Output of a DFT surrogate for materials that may not exist.

[ML-DFT-r2SCAN] Ba3Ga2Te9S3 (P21/c): direction-averaged phonon thermal conductivity of the isotopically pure crystal at room temperature from the Boltzmann transport equation with r2SCAN = 0.5 W m-1 K-1